Machine-learning estimates, not calculations

According to surrogate r²SCAN+rVV10, the NdCd(110)/Zr3Te(100) interface has a work of separation W_sep of 2.26 J m-2.
According to surrogate r²SCAN+rVV10, the hexagonal Co(10-10)/Co2Si(001) interface has a work of separation W_sep of 3.89 J m-2.
According to surrogate r²SCAN+rVV10, the cubic La(111)/rhombohedral Ga2O3(0001) interface (remark: this method failed a lab check: work of separation) has a work of separation W_sep of 2.6 J m-2.
At the surrogate r²SCAN+rVV10 level, I4/mmm In(110) on P3121 BaZnO2(01-12) (remark: this method failed a lab check: work of separation) shows a work of separation W_sep of 0.89 J m-2.
According to surrogate r²SCAN+rVV10, the NbPd3(001)/RbCaF3(100) interface (remark: this method failed a lab check: work of separation) has a work of separation W_sep of 1.02 J m-2.
At the surrogate r²SCAN+rVV10 level, the monoclinic BiVO4(11-1)/ilmenite-type CaSnO3(0001) interface shows a work of separation W_sep of 0.83 J m-2.
According to surrogate r²SCAN+rVV10, Pm-3m TbMg(110) on I4/mmm TaNi2(110) has a work of separation W_sep of 3.18 J m-2.
At the surrogate r²SCAN+rVV10 level, the Pt6Si5(001)/LaB6(111) interface shows a work of separation W_sep of 2.33 J m-2.
At the surrogate r²SCAN+rVV10 level, the CaF2(110)/KMgH3(110) interface shows a work of separation W_sep of 0.71 J m-2.
According to surrogate r²SCAN+rVV10, the Sb2Te(0001)/tetragonal ZrO2(101) interface (remark: this method failed a lab check: work of separation) has a work of separation W_sep of 0.35 J m-2.
According to surrogate r²SCAN+rVV10, the YB6(110)/CuInS2(101) interface (remark: this method failed a lab check: work of separation) has a work of separation W_sep of 1.63 J m-2.
At the surrogate r²SCAN+rVV10 level, P4/mmm NbRu(101) on P41212 Ti5Si4(001) shows a work of separation W_sep of 4.3 J m-2.
According to surrogate r²SCAN+rVV10, the HoRh(110)/AgGaTe2(101) interface (remark: this method failed a lab check: work of separation) has a work of separation W_sep of 1.78 J m-2.
At the surrogate r²SCAN+rVV10 level, the ErSb(100)/Re(10-10) interface shows a work of separation W_sep of 2.77 J m-2.
At the surrogate r²SCAN+rVV10 level, the Nb(110)/Ti(0001) interface shows a work of separation W_sep of 4.41 J m-2.
At the surrogate r²SCAN+rVV10 level, the Ti2InN(0001)/SiC2N4(111) interface (remark: this method failed a lab check: work of separation) shows a work of separation W_sep of 2.44 J m-2.
At the surrogate r²SCAN+rVV10 level, MgSiN2(100) (β-NaFeO2 structure) with a Pb(111) overlayer (remark: this method failed its lab check) shows a work of separation W_sep of 0.97 J m-2.
According to surrogate r²SCAN+rVV10, I4/m Nb5Se4(100) on I41/amd TbVO4(100) (remark: this method failed a lab check: work of separation) has a work of separation W_sep of 0.59 J m-2.
At the surrogate r²SCAN+rVV10 level, P63mc CdS(0001)A on F-43m InP(111)A shows a work of separation W_sep of 0.84 J m-2.
At the surrogate r²SCAN+rVV10 level, the TiAl3(101)/Na2Se(110) interface (remark: this method failed a lab check: work of separation) shows a work of separation W_sep of 0.92 J m-2.
At the surrogate r²SCAN+rVV10 level, the SrNbO3(010)/Ti2O(01-11) interface shows a work of separation W_sep of 2.76 J m-2.
At the surrogate r²SCAN+rVV10 level, the tetragonal PbTiO3(210)/CoCr2O4(100) interface shows a work of separation W_sep of 2.32 J m-2.
At the surrogate r²SCAN+rVV10 level, the GaSb(100)/Mg2Si(110) interface shows a work of separation W_sep of 0.98 J m-2.
According to surrogate r²SCAN+rVV10, the K3OI(110)/B6P(10-11) interface has a work of separation W_sep of 0.43 J m-2.
At the surrogate r²SCAN+rVV10 level, the Cu3Sn(100)/BeSe(110) interface (remark: this method failed a lab check: work of separation) shows a work of separation W_sep of 0.48 J m-2.
At the surrogate r²SCAN+rVV10 level, the TmTl(111)/PtTe(0001) interface shows a work of separation W_sep of 1.86 J m-2.
At the surrogate r²SCAN+rVV10 level, the MoP(0001)/Mo(111) interface shows a work of separation W_sep of 4.89 J m-2.
According to surrogate r²SCAN+rVV10, the BaPd(111)/AgAlO2(11-20) interface (remark: this method failed a lab check: work of separation) has a work of separation W_sep of 1.4 J m-2.
At the surrogate r²SCAN+rVV10 level, Fm-3m Pt(111) on P-3m1 MgCl2(0001) (remark: this method failed a lab check: work of separation) shows a work of separation W_sep of 0.37 J m-2.
At the surrogate r²SCAN+rVV10 level, the Sb2S3(101)/CaCN2(01-12) interface shows a work of separation W_sep of 0.36 J m-2.
According to surrogate r²SCAN+rVV10, Sr2TiO4(001) (K2NiF4 structure) with a Nb(110) overlayer (remark: this method failed a lab check: a work of adhesion's change between two substrates) has a work of separation W_sep of 1.38 J m-2.
According to surrogate r²SCAN+rVV10, the InGaN2(100) [wurtzite (11-20)]/SrTiO3(110) interface has a work of separation W_sep of 1.55 J m-2.